Surrogate-model predictions

Within surrogate HSE06, interstitial Li next to interstitial O in monoclinic HfO2 (space group P21/c) is found to have a pairing energy (positive means attraction) for (Li_i-O_i) (q = -1) formed from Li_i (q = +1) + O_i (q = -2) of 0.98 eV.